These calculated values have been blurred a little, so none is exact.

Estimated trap level E_t − E_v (0/-) for the Bi-vacancy pair (BiGe–VGe) in diamond-cubic germanium (approximate HSE): about -0.3 eV.
When Li on Ga's site next to Li on Ga's site in beta-Ga2O3 (C2/m) is treated with approximate PBE0, the trap level E_t − E_v (0/-) is about 2.57 eV.
The trap level E_t − E_v (+/0) that approximate r²SCAN assigns to the B-Mn pair (B_Si–Mnᵢ) in diamond cubic silicon (Fd-3m, cubic) is -0.08 eV.
Result for the Ca-N pair (CaY–NO) in cubic yttria (Ia-3, cubic), approximate HSE level, trap level E_t − E_v (2+/+): about 2.1 eV.
[approximate HSE] The trap level E_t − E_v (4+/3+) for Al on Zr's site next to N on O's site in monoclinic ZrO2 (P21/c) (remark: Al_Zr–N_O(+4) has rearranged away from the named sites) is 1.1 eV.
Property: trap level E_t − E_v (0/-); system: P on C's site next to a vacancy of Si in 4H-SiC (P63mc) (remark: P_C–v_Si(0) can rearrange into a lower defect; P_C–v_Si(-1) can rearrange into a lower defect; P_C–v_Si can rearrange into a lower defect); approximate HSE value: about 1.26 eV.
In the approximate r²SCAN description of the Be-vacancy pair (BeGa–VSb) in gallium antimonide-I (remark: the host may rearrange around Be_Ga–v_Sb(-2)), the trap level E_t − E_v (0/2-) is 0.10 eV.
With the approximate PBE0 functional, the trap level E_t − E_v (2+/0) for the F-H pair (F_O–Hᵢ) in HfO₂ (hafnia) (Pca2₁, orthorhombic) works out to about 4.07 eV.
The approximate r²SCAN data give the trap level E_t − E_v (2+/+) for P on Si's site next to S on C's site in 4H-SiC (P63mc) as 0.95 eV.
Turning to the N-vacancy pair (NO–VIn) in InGaZnO₄ (IGZO) (P2/m, monoclinic, an ordered alloy) (remark: N_O–v_In(+2) may not be converged), the approximate PBE0 trap level E_t − E_v (2+/+) amounts to 3.1 eV.
The trap level E_t − E_v (-/3-) that approximate HSE assigns to Ga on Zr's site next to Si on Zr's site in monoclinic ZrO2 (P21/c) (remark: some electrons of Ga_Zr–Si_Zr(-3) may be the host's own; the host may rearrange around Ga_Zr–Si_Zr(-3)) is 5.41 eV.
The approximate r²SCAN trap level E_t − E_v (0/-) for the Be-P pair (BeSi–PSi) in 4H-silicon carbide is about 0.6 eV.
